- lanthanum fluoride selenide (10-10) (P63/mmc) contacted by titanium diantimonide (110) (I4/mcm): ML-r2SCAN+rVV10 with HSE06 band edges (remark: this method failed a lab check) n-type Schottky barrier 0.50 eV
- Pa-3 PdSb2(110) on Fm-3m MgO(100): ML-r2SCAN+rVV10 with HSE06 band edges (remark: this method failed a lab check) n-type Schottky barrier 4.18 eV
- rubidium azide (001) (I4/mcm) contacted by SRO(010) (Pnma): ML-r2SCAN+rVV10 with HSE06 band edges (remark: this method failed a lab check) n-type Schottky barrier 3.19 eV
- cadmium sulfide (111)A (F-43m) contacted by ditungsten carbide (010) (Pbcn): ML-r2SCAN+rVV10 with HSE06 band edges (remark: this method failed a lab check) n-type Schottky barrier 0.27 eV
- scandium oxysulfide (0001) (P63/mmc) contacted by tantalum nitride (100) (Fm-3m): ML-r2SCAN+rVV10 with HSE06 band edges (remark: this method failed a lab check) n-type Schottky barrier 0.55 eV
- bismuth niobate (100) (Pnna) contacted by titanium monosilicide (210) (Pnma): ML-r2SCAN+rVV10 with HSE06 band edges (remark: this method failed a lab check) n-type Schottky barrier 0.93 eV
- R-3m PtCoO2(11-20) on Cmc21 Si2N2O(010), fit 2: ML-r2SCAN+rVV10 with HSE06 band edges (remark: this method failed a lab check) n-type Schottky barrier 4.76 eV
- barium antimonate (10-12) (P-31m) contacted by LaNi2(100) (Fd-3m): ML-r2SCAN+rVV10 with HSE06 band edges (remark: this method failed a lab check) n-type Schottky barrier 0.12 eV
- P6/mmm TaB2(10-11) on P63/mmc K3Sb(0001): ML-r2SCAN+rVV10 with HSE06 band edges (remark: this method failed a lab check) n-type Schottky barrier 0.26 eV
- CdZnTe2(112) (P-4m2) [zincblende (110)] contacted by thorium mononitride (100) (Fm-3m): ML-r2SCAN+rVV10 with HSE06 band edges (remark: this method failed a lab check) n-type Schottky barrier 0.42 eV
- I4/mcm TiSb2(110) on Fd-3m C(111): ML-r2SCAN+rVV10 with HSE06 band edges (remark: this method failed a lab check) n-type Schottky barrier 4.17 eV
- lanthanum vanadate (010) (P21/c) contacted by ruthenium(10-11) (P63/mmc): ML-r2SCAN+rVV10 with HSE06 band edges (remark: this method failed a lab check) n-type Schottky barrier 1.02 eV
- lanthanum nitride (100) (Fm-3m) contacted by LaZn(111) (Pm-3m): ML-r2SCAN+rVV10 with HSE06 band edges (remark: this method failed a lab check) n-type Schottky barrier -0.49 eV
- aluminum phosphide (100) (F-43m) contacted by YPt2(110) (Fd-3m): ML-r2SCAN+rVV10 with HSE06 band edges (remark: this method failed a lab check) n-type Schottky barrier 0.76 eV
- alumina(11-23) (R-3c) contacted by hafnium monosilicide (110) (Pnma): ML-r2SCAN+rVV10 with HSE06 band edges (remark: this method failed a lab check) n-type Schottky barrier 3.85 eV
- P42/mnm MoO2(100) on Pm-3m CsBr(110): ML-r2SCAN+rVV10 with HSE06 band edges (remark: this method failed a lab check) n-type Schottky barrier 4.28 eV
- P42/mnm IrO2(100) on I4mm Pb2ZrTiO6(100) [perovskite (110)]: ML-r2SCAN+rVV10 with HSE06 band edges (remark: this method failed a lab check) n-type Schottky barrier 1.60 eV
- iridium triantimonide (110) (Im-3) contacted by nickel antimonide (10-10) (P63/mmc): ML-r2SCAN+rVV10 with HSE06 band edges (remark: this method failed a lab check) n-type Schottky barrier 0.82 eV
- Fm-3m NdSe(100) on Fm-3m CaO(100): ML-r2SCAN+rVV10 with HSE06 band edges (remark: this method failed a lab check; 4f levels left out) n-type Schottky barrier 1.28 eV
- gallium antimonide (110) (F-43m) contacted by CuAl(11-2) (C2/m): ML-r2SCAN+rVV10 with HSE06 band edges (remark: this method failed a lab check) n-type Schottky barrier 0.46 eV
- copper antimony disulfide (001) (Pnma) contacted by iron platinum (100) (P4/mmm): ML-r2SCAN+rVV10 with HSE06 band edges (remark: this method failed a lab check) n-type Schottky barrier 0.64 eV
- Fm-3m Pd(111) on Pnma NaMgF3(010): ML-r2SCAN+rVV10 with HSE06 band edges (remark: this method failed a lab check) n-type Schottky barrier 4.37 eV
- lanthanum oxide (01-11) (P-3m1) contacted by copper(111) (Fm-3m): ML-r2SCAN+rVV10 with HSE06 band edges (remark: this method failed a lab check) n-type Schottky barrier 2.22 eV
- PtGeSe(010) (Pca21) contacted by CuAu(101) (P4/mmm): ML-r2SCAN+rVV10 with HSE06 band edges (remark: this method failed a lab check) n-type Schottky barrier 0.25 eV